formula  space group  theory  long-wavelength refractive index
Pa₂SrNaRbO₇  P1̄  ML-r2SCAN shifted to the HSE06 gap with spin–orbit coupling  1.8
LiVO(PO4)  Pnma  ML-r2SCAN+U shifted to the HSE06 gap  1.8
Si₂S₂I  P1̄  ML-r2SCAN+rVV10 shifted to the HSE06 gap  2.3
K5Mg2V7F38  Cmcm  ML-r2SCAN+U shifted to the HSE06 gap  1.54
HgHfS3  Pnma  ML-r2SCAN shifted to the HSE06 gap  2.7
RhGaCrAlS₅  C2/c  ML-r2SCAN+rVV10 shifted to the HSE06 gap  3.1
MgAc₂S₄  C2/m  ML-r2SCAN shifted to the HSE06 gap with spin–orbit coupling  2.4
ZnBa₃Si₂O₉  C2  ML-r2SCAN+U shifted to the HSE06 gap  1.8
Fe₂CaInBr₈  P1̄  ML-r2SCAN+U+rVV10 shifted to the HSE06 gap  2.1
RhAg₃F₆  P2₁/c  ML-r2SCAN shifted to the HSE06 gap  1.8
CrKTeO₆  P312  ML-r2SCAN+U shifted to the HSE06 gap  2.0
Ag₃Pa₂RbH₂Cl₁₆  P3̄  ML-r2SCAN+rVV10 shifted to the HSE06 gap  1.9